Estimates, from a fitted model

Columns: ML-estimated thermal conductivity [W/(m K)]; ML-estimated volume per atom [Å³]; ML-estimated formation enthalpy [eV per atom]; ML-estimated linear thermal expansion coefficient [10⁻⁶ K⁻¹]; ML-estimated highest optical phonon frequency [cm⁻¹]
RbSrAsS4 1.08, 27.7, -1.2, 24.1, 447
Lu2Pd2Se7 2.56, 22.3, -1.0, 9.9, 240
MnGeSe3 2.78, 23.6, -0.55, 11.5, 327
As8Ba4H6O27 1.76, 13.26, -1.9, 14.1, 1682
CaAl0.16Zn2Sb1.84 1.90, 25.0, -0.52, 16.3, 243
LuZnBi 6.1, 24.6, -0.54, 14.4, 173
K4Sr2NiSn2Se9 0.63, 29.2, -1.2, 20.8, 270
Ca1.008Mg0.984Fe0.0047Cu0.0003Mn0.003C2O6 5.7, 10.59, -2.4, 13.3, 1474
Ni2ZnSnS4 (I-4) 1.95, 18.56, -0.54, 11.9, 351
Ba2MnPt3S9 1.77, 22.6, -1.0, 12.2, 405
Sr0.92Cu0.08F2 2.97, 15.78, -4.0, 16.6, 383
LaErYbLuSi4O14 (C2/m) 3.59, 13.00, -3.5, 3.9, 1068
CaNiBi 14.9, 22.8, -0.53, 17.4, 218
ScI3 1.24, 38.3, -1.4, 24.7, 248
CoAl2 32.0, 13.65, -0.40, 12.3, 397
CeFe4Ru12 15.0, 14.27, -0.04, 8.2, 293
C3Ga4 10.3, 12.69, 0.16, 9.9, 746
Zr0.35Ti0.65CoSb 13.6, 17.52, -0.70, 8.8, 274
PdWO4 7.0, 12.27, -1.7, 8.1, 885
FeO6Sr2Tm 2.62, 12.96, -2.8, 9.6, 751
Ca0.61Fe0.39O 4.51, 12.81, -2.6, 11.9, 607
MnSb2H2F14 1.45, 13.85, -2.3, 24.6, 1386
CoCN3 8.0, 10.53, 0.24, 13.6, 2143
SrV6S8 2.77, 16.98, -1.3, 13.4, 393
AgBSe2 1.03, 19.10, -0.17, 8.7, 624
Al0.05Cu0.75Ag0.2In0.95S2 1.95, 21.6, -0.62, 8.2, 386
EuH2C2F6 (Amm2) 1.29, 12.19, -2.2, 22.8, 1997
KBiBr2O 0.53, 27.4, -1.4, 27.8, 534
MnGa2SiS6 1.95, 21.4, -0.9, 8.4, 532
PdBa(BO3)2 4.70, 12.59, -2.2, 10.5, 1203
Hf3As4 3.79, 19.17, -1.0, 10.1, 253
Sc0.14Nd1.86Si2O7 1.58, 12.92, -3.6, 8.0, 1015